Please note that all values here are machine-learned estimates of the indicated method's results, not actual calculations or measurements. Some random noise has been added.

For the pair binding energy (neutral charge states, negative if unbound) for N at an interstitial site and Mg at a site normally held by Hf in adjacent positions in the monoclinic HfO2 lattice, the ML-predicted HSE06 value is 2.58 eV.
[ML-predicted HSE06] The pair binding energy (neutral charge states, negative if unbound) for the nearest-neighbour configuration of the Si_W substitutional defect and the S vacancy in monolayer WS2 is about 1.81 eV.
We consider an interstitial Mo atom adjacent to the Fe interstitial in InP, for which the ML-predicted HSE06 pair stabilization energy (energy saved by combining two neutral defects into a neutral complex) is 1.8 eV.
If you need the binding energy (drop in energy from two distant neutral defects to one neutral pair) for one Br atom in place of a host Se atom as a nearest neighbour of a single Pt adatom in monolayer WSe2, ML-predicted HSE06 gives 0.3 eV.
With exchange and correlation described by ML-predicted HSE06, the defect-pair binding energy for Si occupying one Se site adjacent to substitutional Sb on the Se site in monolayer WSe2 (remark: all defects neutral) is about 0.93 eV.
We report the ML-predicted HSE06 defect-pair binding energy for the V_Ca defect paired with substitutional Cl on the F site at nearest-neighbour distance in CaF2 (Fm-3m) (remark: all defects neutral) as 1.7 eV.
For an extra Zr atom between lattice sites and Li at an interstitial site side by side in SiO2, the ML-predicted HSE06 binding energy (separated minus paired, all defects neutral) is about 0.2 eV.
Within the ML-predicted HSE06 approximation, the neutral binding energy (referenced to the two isolated neutral defects, positive if pairing is favoured) for the Fe_Sn substitutional defect next to a single Sn vacancy in SnO2 (P42/mnm) takes the value 1.23 eV.
The short answer is that the ML-predicted HSE06 defect-defect binding energy for polar orthorhombic HfO2 containing the P-on-O substitution and one Cu atom in an interstitial position as nearest neighbours (remark: all defects neutral) is 3.82 eV.
